| Formula | Symmetry | Theory | C66 [GPa] |
|---|---|---|---|
| Ba₂AgO₂ | I4/mmm | ML-r2SCAN | 30 |